Estimates, from a fitted model

Columns: ML-estimated melting point [K]; ML-estimated linear thermal expansion coefficient [10⁻⁶/K]; ML-estimated thermal conductivity k [W/mK]; ML-estimated formation enthalpy [eV/atom]
F2: 78.0 44 2.33 -0.22
Li4H4Pt: 917 28 17.9 -0.50
SmCu3S4 (I-42m): 1229 12 4.76 -0.92
I6K3La: 825 33 0.58 -1.69
NaBe9H2N7: 1404 11 9.2 -1.02
Ca2Ru17: 2073 8 31.4 0.03
Yb26Si9Pd8: 1144 16 1.20 -0.70
NaMg: 542 47 62 0.02
Fe5Lu3O12: 1914 8 5.8 -2.56
Ag3CCl7: 468 31 0.339 -0.57
Ni3Mn4: 1379 14 29.8 -0.16
B2F8Hg3O2: 693 20 1.12 -2.09
Pt2SO4: 991 12 7.6 -0.83
CrGe2: 1200 18 3.87 -0.04
Ag8CeO6: 1176 13 0.94 -0.84
PrB5.5765Ga0.2935: 2807 6.3 55 -0.48